Estimates, from a fitted model

Each compound, then its ML-estimated highest optical mode frequency [cm⁻¹]
LiLaSe2 | 259
NbAg3S4 | 415
MoNiO6Zn2 | 805
RbV(AsO4)F | 967
ScS2F7 | 815
Mg2As1.5P0.5O7 | 1124
Sr2ZnSO6 | 1057
Li2PdO3 | 583
CsSb0.97P0.03F6 | 680
Ba2Cu(BrO)2 | 475
CeZrH7 | 1767
Li3NdSb2 (P-3m1) | 332
MnWO3 | 707
Gd2NiO4 | 677
TlNdSe3 | 214
LiFe0.13Mn1.87O4 | 658
Ni(HS)2 (P-3m1) | 2366
Ag0.2Cu0.8Pt2Br | 217
OSe | 676
BaAl4Se6.72S0.28 | 450
ZrAl2O5 | 878
K2NaDyCl6 | 281
K4Ge5O12 (C2/c) | 922
MnTe2I | 197